Machine-learning estimates, not calculations

formula; case; functional; remark; result
4H-SiC; 1NN complex of the K interstitial with the Se-on-C substitution; ML-HSE06; shallow levels aren't counted; +2/+1 charge-state transition energy above the VBM 1.94 eV
monoclinic HfO2; nearest-neighbour pair of Li on the Hf sublattice and H at an interstitial site; estimated HSE06; shallow levels aren't counted; transition level above valence band (+1/0) 0.77 eV
bixbyite In2O3; first-neighbour pair formed by Li substituting for In and Ga on the In sublattice; ML-predicted HSE06; shallow levels aren't counted; +1/0 charge-state transition energy above the VBM 0.72 eV